Properties predicted by machine learning for known or invented materials

Calculations on a (011̄) slab of (HAt)(At₂) in P1̄ with ML-r2SCAN+rVV10 yield a surface energy of 0.16 J/m2.